Learned estimates of DFT results for materials that may not exist.

monoclinic Sc<sub>2</sub>Mo<sub>4</sub>Sn<sub>3</sub>C<sub>3</sub> in C2/c / ML-r2SCAN / bare plasma frequency ω<sub>pl</sub>: 2.77 eV
CsSmSiS4 in P212121, interstitial Ag, in the growth that favours it most / ML-r2SCAN+rVV10 with HSE06 band edges (remark: further charges may be stable) / ΔH<sub>f</sub> (E<sub>F</sub> = E<sub>VBM</sub> + E<sub>g</sub>/2): 0.95 eV